Surrogate-model predictions

Formula, Functional, Remark, Work of separation W_sep [J/m2]
F-43m YNiSb(110) on I4/mcm KN3(100), ML-estimated r2SCAN+rVV10, -, 1.1
fluorite-type DyH2(111)/cubic LuMg(100) junction, ML-estimated r2SCAN+rVV10, -, 1.52
P63/mcm Hf5Si3(10-10) on R-3c LaCuO3(11-20), ML-estimated r2SCAN+rVV10, -, 7.07
tetragonal Sn(110)/cubic BaF2(110) junction, ML-estimated r2SCAN+rVV10, this method failed a lab check: work of separation, 0.29
P63/mmc Co(0001) on Pm-3m ScPt3(111), ML-estimated r2SCAN+rVV10, -, 3.79
R-3m LiPb(11-20) on Im-3m Li(110), ML-estimated r2SCAN+rVV10, -, 1.3
antifluorite Ir2P(110)/cubic SrTl(111) junction, ML-estimated r2SCAN+rVV10, -, 2.42
hexagonal ScB2(11-20)/orthorhombic NiSi(111) junction, ML-estimated r2SCAN+rVV10, -, 3.9
R-3m Y2C(10-14) on P63/mmc PtSn(10-10), ML-estimated r2SCAN+rVV10, -, 2.02
cubic LaPt2(110)/orthorhombic Sr2Nb2O7(010) junction, ML-estimated r2SCAN+rVV10, this method failed a lab check: work of separation, 1.38
Sn(100) deposited on zinc blende-type BN(110), ML-estimated r2SCAN+rVV10, this method failed its lab check, 0.54
fcc Au(100)/hexagonal Be(10-10) junction, ML-estimated r2SCAN+rVV10, -, 3.02
Ga(010) deposited on baddeleyite-type HfO2(001), ML-estimated r2SCAN+rVV10, this method failed a lab check: a work of adhesion's change between two substrates, 1.09
hexagonal Ru(0001)/orthorhombic NbB(001) junction, ML-estimated r2SCAN+rVV10, -, 4.93
I41/amd ScVO4(100) on P63mc CdS(10-10), ML-estimated r2SCAN+rVV10, -, 0.35
Pt(001) on W2B(101) (CuAl2 structure), ML-estimated r2SCAN+rVV10, "this method has passed no lab check, and failed one on pairs that react", 5.69
monoclinic AlNbO4(20-1)/rhombohedral KPrO2(10-14) junction, ML-estimated r2SCAN+rVV10, -, 0.79
C49 ZrSi2(001)/cubic TmAu(110) junction, ML-estimated r2SCAN+rVV10, -, 2.59
hexagonal Ti(0001)/cubic MgAg(111) junction, ML-estimated r2SCAN+rVV10, -, 2.79
B2 HoRh(110)/cubic CaF2(111) junction, ML-estimated r2SCAN+rVV10, this method failed a lab check: work of separation, 0.74
Be(0001) deposited on Y2Si2O7(110), ML-estimated r2SCAN+rVV10, this method failed a lab check: a work of adhesion's change between two substrates, 0.92
Sb(0001) deposited on B-terminated YB2(0001), ML-estimated r2SCAN+rVV10, "this method has passed no lab check, and failed one on pairs that react", 1.53
P63/mmc Ru(10-10) on R32 Ni3S2(10-11), ML-estimated r2SCAN+rVV10, -, 3.19
half-Heusler LiAlSi(110)/NaCl-type LiH(100) junction, ML-estimated r2SCAN+rVV10, -, 0.43
orthorhombic Pd3S(110)/cubic Ge(110) junction, ML-estimated r2SCAN+rVV10, this method failed a lab check: work of separation, 2.85
orthorhombic Pd3Te2(010)/anti-ThCr2Si2-type La2BiO2(103) junction, ML-estimated r2SCAN+rVV10, -, 1.28
orthorhombic Co2Si(100)/tetragonal Ni2B(211) junction, ML-estimated r2SCAN+rVV10, -, 5.18
Fm-3m Rh2P(111) on Im-3m Li(111), ML-estimated r2SCAN+rVV10, -, 2.32
Cmcm BaPd(010) on Pmmn Cu3Sn(001), ML-estimated r2SCAN+rVV10, -, 1.24
tetragonal Ti3Ge(101)/chalcopyrite MgGeP2(100) junction, ML-estimated r2SCAN+rVV10, this method failed a lab check: work of separation, 3.05
R-3m B6O(0001) on R-3 CaSnO3(0001), ML-estimated r2SCAN+rVV10, -, 0.65
Ce(111) on Mo-ended MoB2(0001) (rhombohedral MoB2 structure), ML-estimated r2SCAN+rVV10, "this method has passed no lab check, and failed one on pairs that react", 3.36